crystal  symmetry  case  method  result
orthorhombic LiCaPaS4  Imma, #74  for T = 300 K  ML-r2SCAN+rVV10  monoisotopic lattice thermal conductivity 4.3 W/m·K
Y3Ta3Mn4Si5O28  P42nm  at 300 K  ML-r2SCAN+U  monoisotopic lattice thermal conductivity 3.3 W/m·K
orthorhombic Ho4HfGe2O12  Pmmn, #59  -  ML-r2SCAN  average lattice thermal conductivity κL at 300 K without isotope scattering (Boltzmann transport equation, r2SCAN) 9.7 W/m·K
monoclinic Y2NCl3  C2/m, #12  for T = 300 K  ML-r2SCAN  monoisotopic lattice thermal conductivity 3.8 W/m·K
rhombohedral La3AsTe3  R-3m, #166  for T = 300 K  ML-r2SCAN+rVV10  monoisotopic lattice thermal conductivity 2.12 W/m·K
Nd2GeI2  P-3m1  -  ML-r2SCAN+rVV10  average lattice thermal conductivity κL at 300 K without isotope scattering (Boltzmann transport equation, r2SCAN) 4.3 W/m·K
tetragonal Ba5Zn2P12  P-42_1m, #113  -  ML-r2SCAN  average lattice thermal conductivity κL at 300 K without isotope scattering (Boltzmann transport equation, r2SCAN) 1.35 W/m·K
monoclinic lanthanum disulfide (LaS2)  P2_1/c, #14  for T = 300 K  ML-r2SCAN  monoisotopic lattice thermal conductivity 2.86 W/m·K